Estimates for ideal, clean interfaces

compound, functional, work of separation [J/m^2]
cubic Ir (100)/cubic CoSi (100) stack, ML-predicted r2SCAN+rVV10, 4.9